Surrogate-model predictions

We ran ML-estimated HSE06 on the complex formed by a germanium substitutional and an interstitial vanadium atom in diamond cubic Si (remark: shallow levels aren't counted) and found that its transition level above valence band (+2/+1) is 0.38 eV. We ran ML-HSE06 on a complex of F at a C site and an O_Si substitution in 4H-SiC (remark: shallow levels aren't counted) and found that its ε(+1/0) referenced to the valence band edge is 2.28 eV. When interstitial Cl next to interstitial vanadium (V, which isn't a vacancy) in alpha-Al2O3 [R-3c] is calculated with ML-estimated HSE06 (remark: shallow levels aren't counted), the transition level above valence band (0/-1) is 6.74 eV. When the nearest-neighbour configuration of substitutional P on the Ge site and the S-on-Ge substitution in zinc-blende SiGe [F-43m] (an ordered alloy) is calculated with surrogate HSE06 (remark: shallow levels aren't counted), the +3/+2 level, VBM-referenced is 0.19 eV. We ran surrogate HSE06 on As on O's site next to Nb on Zr's site in m-ZrO2 (remark: shallow levels aren't counted) and found that its transition level above valence band (+8/+6) is 0.76 eV. We ran surrogate HSE06 on an extra, interstitial manganese atom beside zinc on the scandium site in bixbyite Sc2O3 (remark: shallow levels aren't counted) and found that its thermodynamic +2/+1 level above the valence band is 2.22 eV. We ran ML-HSE06 on a vacancy of P next to interstitial O in zinc-blende InP (remark: shallow levels aren't counted) and found that its thermodynamic charge transition level (+1/-1) from the valence band is 1.17 eV. We ran estimated HSE06 on Mg on the C sublattice paired with one Ga atom in place of a host C atom at nearest-neighbour distance in diamond (C) (remark: shallow levels aren't counted) and found that its thermodynamic charge transition level (+2/+1) from the valence band is 0.25 eV.